Machine-learning estimates, not calculations

Formula, Symmetry, Case, Functional, Result
wurtzite AlN, "P63mc, #186", complex formed by an oxygen substitutional on nitrogen and a molybdenum substitutional on aluminum (ON–MoAl), ML-estimated HSE06, "association energy (neutral pair from neutral constituents, > 0 is attractive) 2.02 eV"
alpha-Al2O3, -, complex formed by an indium substitutional on aluminum and a carbon substitutional on aluminum (InAl–CAl), ML-estimated HSE06, "association energy (C_Al′′′ + In_Al^{×} -> (C_Al–In_Al)′′′, > 0 is attractive) 0.65 eV"
diamond-cubic Ge, -, complex formed by a carbon interstitial and substitutional carbon (C_i–C_Ge), ML-HSE06, "association energy (C_Ge^{×} + C_i^{×} -> (C_Ge–C_i)^{×}, > 0 is attractive) 1.49 eV"
ZB GaAs, -, complex formed by a sodium interstitial and a tellurium substitutional on arsenic (Na_i–Te_As), surrogate HSE06, "association energy (neutral pair from neutral constituents, > 0 is attractive) -0.14 eV"
rutile SnO2, -, complex formed by a hafnium substitutional on tin and an iron substitutional on tin (HfSn–FeSn), ML-predicted HSE06, "association energy (Fe_Sn^{••} + Hf_Sn^{×} -> (Fe_Sn–Hf_Sn)^{••}, > 0 is attractive) 0.19 eV"
4H-SiC, "P63mc, #186", complex formed by a beryllium interstitial and a bismuth substitutional on carbon (Be_i–Bi_C), ML-predicted HSE06, "association energy (Bi_C′ + Be_i^{×} -> (Bi_C–Be_i)′, > 0 is attractive) 0.67 eV"
monoclinic HfO2, P21/c, La on Hf's site next to interstitial Na, surrogate HSE06, "association energy (La_Hf^{×} + Na_i^{•} -> (La_Hf–Na_i)^{•}, > 0 is attractive) 0.22 eV"
HfZrO4, Pc, "C on Zr's site next to interstitial Na, an ordered alloy", ML-predicted HSE06, "association energy (Fermi level at the host's own trapped hole's level, > 0 is attractive) 0.33 eV"
cubic diamond (C), -, complex formed by a nitrogen interstitial and a hydrogen interstitial (N_i–H_i), ML-predicted HSE06, "association energy (E_F = E_v + E_g/2, > 0 is attractive) 3.65 eV"
cubic BN, -, complex formed by a nitrogen vacancy and a calcium substitutional on boron (VN–CaB), estimated HSE06, "association energy (Ca_B′ + V_N^{•} -> (Ca_B–V_N)^{×}, > 0 is attractive) 3.66 eV"
wurtzite GaN, "P63mc, #186", complex formed by a carbon substitutional on nitrogen and a bromine substitutional on nitrogen (CN–BrN), estimated HSE06, "association energy (Br_N^{••} + C_N′ -> (Br_N–C_N)^{•}, > 0 is attractive) 1.01 eV"
CuAu-I ordered In0.5Ga0.5As, "P-4m2, #115", "complex formed by a zinc substitutional on indium and a silicon substitutional on indium (ZnIn–SiIn), modeled as an ordered alloy", surrogate HSE06, "association energy (Si_In^{•} + Zn_In′ -> (Si_In–Zn_In)^{×}, > 0 is attractive) 0.25 eV"
zircon-type HfSiO4, -, complex formed by a niobium substitutional on hafnium and a lanthanum substitutional on hafnium (NbHf–LaHf), estimated HSE06, "association energy (p-type limit, E_F = E_v, > 0 is attractive) -0.17 eV"
zinc-blende InP, "F-43m, #216", complex formed by a zinc substitutional on indium and a chlorine substitutional on phosphorus (ZnIn–ClP), ML-predicted HSE06, "association energy (Cl_P^{••} + Zn_In′ -> (Cl_P–Zn_In)^{•}, > 0 is attractive) 0.95 eV"
bixbyite Sc2O3, -, complex formed by a nickel interstitial and a nitrogen substitutional on oxygen (Ni_i–N_O), ML-HSE06, "association energy (N_O^{×} + Ni_i^{••} -> (N_O–Ni_i)^{••}, > 0 is attractive) 0.81 eV"
diamond cubic Si, Fd-3m, Pd on Si's site next to interstitial F, estimated HSE06, "association energy (E_F = E_v + E_g/2, > 0 is attractive) 0.81 eV"
2H-WSe2, P63/mmc, Re on W's site next to Re on W's site, ML-predicted HSE06, "association energy (Re_W^{×} + Re_W^{×} -> (Re_W–Re_W)^{×}, > 0 is attractive) 0.47 eV"
monoclinic ZrO2, "P21/c, #14", complex formed by an oxygen self-interstitial and an antimony substitutional on zirconium (O_i–Sb_Zr), surrogate HSE06, "association energy (Sb_Zr′ + O_i′′ -> (Sb_Zr–O_i)′′′, > 0 is attractive) 0 eV"
rutile GeO2, P42/mnm, As on Ge's site next to interstitial Cl, estimated HSE06, "association energy (As_Ge^{•} + Cl_i′ -> (As_Ge–Cl_i)^{×}, > 0 is attractive) 0.79 eV"
cubic BAs, -, As on B's site next to Br on As's site, ML-estimated HSE06, "association energy (As_B^{×} + Br_As^{•} -> (As_B–Br_As)^{•}, > 0 is attractive) 1.04 eV"
cubic Y2O3, "Ia-3, #206", complex formed by a silicon substitutional on yttrium and a scandium substitutional on yttrium (SiY–ScY), estimated HSE06, "association energy (Sc_Y^{×} + Si_Y^{•} -> (Sc_Y–Si_Y)^{•}, > 0 is attractive) 0.33 eV"
anatase TiO2, -, complex formed by a sodium interstitial and an iron interstitial (Na_i–Fe_i), ML-predicted HSE06, "association energy (Fe_i^{•} + Na_i^{•} -> (Fe_i–Na_i)^{••}, > 0 is attractive) -0.09 eV"
alpha-SnO, P4/nmm, Cd on Sn's site next to a vacancy of Sn, estimated HSE06, "association energy (p-type limit, E_F = E_v, > 0 is attractive) 0.55 eV"
zinc-blende CdTe, -, complex formed by an aluminum substitutional on cadmium and a silver substitutional on cadmium (AlCd–AgCd), surrogate HSE06, "association energy (E_F = E_v + E_g/2, > 0 is attractive) 0.34 eV"
beta-Ga2O3, C2/m, Si on O's site next to Zr on Ga's site, ML-HSE06, "association energy (neutral pair from neutral constituents, > 0 is attractive) 0.76 eV"
2H-MoS2, P63/mmc, B on Mo's site next to Na on Mo's site, ML-predicted HSE06, "association energy (B_Mo′ + Na_Mo′ -> (B_Mo–Na_Mo)′′, > 0 is attractive) 1.11 eV"
alpha-quartz SiO2, -, complex formed by a lithium interstitial and a lithium interstitial (Li_i–Li_i), surrogate HSE06, "association energy (neutral pair from neutral constituents, > 0 is attractive) 3.75 eV"
β-Si3N4, P63/m, Zr on Si's site next to interstitial O, ML-HSE06, "association energy (Zr_Si^{×} + O_i^{×} -> (Zr_Si–O_i)^{×}, > 0 is attractive) 0.95 eV"
tetragonal SrTiO3, I4/mcm, Be on Sr's site next to Mg on Sr's site, estimated HSE06, "association energy (neutral pair from neutral constituents, > 0 is attractive) 0.01 eV"
wurtzite ZnO, "P63mc, #186", complex formed by a chlorine interstitial and a carbon interstitial (Cl_i–C_i), ML-estimated HSE06, "association energy (C_i^{••} + Cl_i^{•} -> (C_i–Cl_i)^{•••}, > 0 is attractive) -0.67 eV"
c-In2O3, -, complex formed by a lanthanum substitutional on indium and a bromine substitutional on oxygen (LaIn–BrO), estimated HSE06, "association energy (E_F = E_v + E_g/2, > 0 is attractive) 0.03 eV"
zinc-blende Si0.5Ge0.5, -, "complex formed by a palladium substitutional on silicon and a phosphorus substitutional on germanium (PdSi–PGe), modeled as an ordered alloy", estimated HSE06, "association energy (P_Ge^{•} + Pd_Si^{×} -> (P_Ge–Pd_Si)^{•}, > 0 is attractive) 0.48 eV"